{"compound": "As3CuMg2Sr2", "space_group": "P63/mmc, No. 194", "method": "ML-r2SCAN+rVV10", "G-modulus [GPa]": 42.6}
{"compound": "BiGe2Nb9", "space_group": "P-3c1, No. 165", "system": "(10-13) facet", "method": "ML-r²SCAN", "E_surf [J m-2]": 1.92}
{"compound": "Mo2N (101) (I41/amd) contact to RbHoSe2 (10-14) (R-3m), coincidence cell 2", "method": "ML-r2SCAN+rVV10 with HSE06 band edges", "remark": "this method failed a lab check; 4f levels left out", "electron barrier height [eV]": 0.58}
{"compound": "β-Al0.75Ga1.25O3/β-Al0.75In0.25GaO3 on β-Al0.5In0.5GaO3(010)", "method": "an ML model of a dielectric-dependent hybrid + spin-orbit coupling", "remark": "this method failed a lab check", "barrier height for electrons going from β-Al0.75Ga1.25O3 to β-Al0.75In0.25GaO3 [eV]": -0.19}
{"compound": "BaGe2Se5", "space_group": "C2/m, No. 12", "method": "ML-r2SCAN+rVV10", "ΔEf [eV atom⁻¹]": -0.84}
{"compound": "V (110) deposited on AlF3 (10−10)", "method": "ML-r2SCAN+rVV10 with HSE06 band edges", "electron barrier height [eV]": 3.51}
{"compound": "Hf3K2O8", "space_group": "P-1, No. 2", "method": "ML-HSE06", "static dielectric constant ε0": 9.9}
{"compound": "Al4As5InSZn", "space_group": "Pc, No. 7", "method": "ML-HSE06 with spin-orbit coupling where it matters, averaged at 300 K, over all directions", "average hole effective mass (HSE06) [mₑ]": 0.57}